Machine-learning estimates for known or invented materials (not simulated directly).

formula & symmetry & case & method & remark & donor ionization energy (+/0) [eV] \\
\hline
Ba2ScGaO5 & Ima2, no. 46 & Ga-on-Sc antisite defect & ML-r2SCAN with HSE06 band edges & further charges may be stable & 3.9 \\
BaAg2MgV2O8 & P-3, no. 147 & Cl on the O site & ML-DD-RSH-CAM & further charges may be stable & 2.3 \\
Sr2BiV3O11 & P-1, no. 2 & Si on the vanadium site & ML-r2SCAN with HSE06 band edges & further charges may be stable & 3.6 \\
Ti3GeO8 & P4122 & O vacancy & ML-DD-RSH-CAM & further charges may be stable & 0.9 \\
double perovskite La2ZnPtO6 & - & N on the O site & ML-r2SCAN with HSE06 band edges & further charges may be stable & 2.4 \\
Be2SnSiAs4 & I-4, no. 82 & Ge on the Sn site & ML-r2SCAN with HSE06 band edges & further charges may be stable & 1.5 \\
CdInSbTe & R3m, no. 160 & W on the Sb site & ML-r2SCAN+rVV10 with HSE06 band edges & further charges may be stable & 0.6 \\
ordered Sn0.5Ge0.5O2 & Cmmm, no. 65 & interstitial H atom & ML-DFT-HSE06 & further charges may be stable & 0.0 \\
ThSn2PoO8 & P2_1/c, no. 14 & Cr on the Sn site & ML-DFT-HSE06 & further charges may be stable & 2.9 \\
ZnBe2Se3 & Cc, no. 9 & In on the Zn site & ML-r2SCAN with HSE06 band edges & further charges may be stable & 0.7 \\
Mg3Al2P4 & P-42m, no. 111 & native P interstitial & ML-DFT-HSE06 & further charges may be stable & 1.0 \\
Y3CuGeS7 & P6_3, no. 173 & P on the Ge site & ML-r2SCAN with HSE06 band edges & further charges may be stable & 0.6 \\
MgZrN2 & R-3m, no. 166 & Nb on the Zr site & ML-DFT-HSE06 & further charges may be stable & 0.0 \\
Si3N4 & P63/m & P on Si's site & ML-r2SCAN with HSE06 band edges & further charges may be stable & 1.5 \\
Cs6CdCl8 & P-1, no. 2 & native Cl interstitial & ML-DD-RSH-CAM & further charges may be stable & 4.8 \\
Cd2SnSiP4 & I-4, no. 82 & vanadium on the Sn site & ML-DFT-HSE06 & further charges may be stable & 1.8 \\